Surrogate-model predictions for real and hypothetical materials.

Q: What does ML-r²SCAN give for NiP4Pt (space group P-1)?
A: The predicted bandgap is 0.12 eV.

Task: estimate the ML-B3LYP result for AmGdO6Ra2 (space group Fm-3m).
Answer: ε(0) 26.3

Task: estimate the ML-r²SCAN result for MgN4Zr3 (space group Pm-3m).
Answer: electrical resistivity at 300 K 16.7 μΩ·cm

Q: What does ML-r²SCAN give for B4LaLu3O12 (space group Cc)?
A: The electronic part of the relative permittivity (ε_el) is 3.34.

Q: What does ML-r²SCAN+rVV10 give for amorphous La34Sc33Ti20Zr13 oxide (remark: a learned potential made the glass)?
A: The mass per unit volume is 5.08 g cm⁻³.

Q: What does ML-r²SCAN give for CoHf2Mn (space group P2_1/m)?
A: The plasma frequency ω_p is 2.35 eV.

Task: estimate the ML-r²SCAN result for amorphous SiO2/HfO2 with an oxide layer of 75% Al and 25% Lu (remark: a learned potential made the glass; this method failed a lab check; the HfO2 is largely crystalline).
Answer: V_t shift 0.025 V

Q: What does ML-r²SCAN give for Ca8CrAg6Ru6Rh2 (space group C2/m)?
A: The shear modulus is 30.8 GPa.

Q: What does ML-r²SCAN+rVV10 with HSE06 band edges give for a film of Fm-3m NaF(100) on Pmc2_1 AlInN2(100) [wurtzite (11-20)]?
A: The valence band step from AlInN2 to NaF is -5.24 eV.

Task: estimate the ML-r²SCAN result for F4Pr4S3Te (space group Amm2).
Answer: mean κ_lat at 300 K with no phonon–isotope scattering (r2SCAN phonon BTE) 3.3 W/m-K

Task: estimate the ML-r²SCAN+rVV10 result for Ru(0001) on Pd2Si(0001) (remark: this method failed a lab check).
Answer: ideal work of separation 3.68 J/m^2

Q: What does ML-r²SCAN give for amorphous NbGeSiS (atomic ratio Nb:Ge:Si:S = 47:13:13:27) (remark: a learned potential made the glass)?
A: The static relative permittivity is 18.2.

Q: What does ML-r²SCAN give for a dilute solid solution of tellurium in Pd (space group Fm-3m)?
A: The impurity solution energy relative to its pure element is -0.84 eV.

Task: estimate the ML-r²SCAN+rVV10 result for amorphous Zn71Al19Co10 oxide (remark: a learned potential made the glass).
Answer: mass per unit volume 4.98 g cm⁻³

Task: estimate the ML-r²SCAN result for BiNaSe2 (space group R-3m).
Answer: formation enthalpy -0.85 eV atom⁻¹

Task: estimate the ML-r²SCAN+rVV10 result for Rb2CaCeBr8 (space group P2/m).
Answer: effective mass of a hole (m*_h) 5.4 m_e

Q: What does ML-r²SCAN+rVV10 give for C3H9IN6S (space group P4)?
A: The electron effective mass m* is 5.9 m_e.

Q: What does ML-r²SCAN give for Ga2Ni3V3 (space group Pmm2)?
A: The formation enthalpy is -0.29 eV atom⁻¹.

Q: What does ML-r²SCAN+rVV10 with HSE06 band edges give for a film of Pnma YF3(101) on C2/m MnPS3(001)?
A: The valence band step from MnPS3 to YF3 is -4.12 eV.

Q: What does ML-r²SCAN+U give for CrCu2O3 (space group Cmc2_1)?
A: The compression modulus is 90 GPa.

Q: What does ML-r²SCAN give for RhRuSc6(111) (space group I4/mmm)?
A: The WF is 3.23 eV.

Q: What does ML-HSE06+SOC give for the HgxCd1−xS (x = 0.0625)/In0.125Al0.0625Ga0.8125As heterojunction on InP(001) (remark: this method failed a lab check)?
A: The valence band step from In0.125Al0.0625Ga0.8125As to Hg0.0625Cd0.9375S is -1.38 eV.

Q: What does ML-r²SCAN give for amorphous B20.2Y10.7Si5P2.3O61.9 (remark: a learned potential made the glass)?
A: The static relative permittivity is 7.7.

Q: What does ML-r²SCAN give for Cd8N8Ni21S3(-111) (space group P1)?
A: The WF is 4.57 eV.